Values estimated by a neural network for known or invented materials.

When Bi5Te5Ir2Pt3 (space group R3m, #160) is calculated with ML-DFT (r2SCAN), the plasma frequency is 3.07 eV.
When Nb6V6CoNiMo10 (space group R3m, #160) is calculated with ML-DFT (r2SCAN), the plasma frequency is 3.65 eV.
When Y2NiRhSb2 (space group I-42d, #122) is calculated with ML-DFT (r2SCAN), the plasma frequency is 2.91 eV.
When Mg2CoIr4Pd3 (space group P4/mmm, #123) is calculated with ML-DFT (r2SCAN), the plasma frequency is 4.32 eV.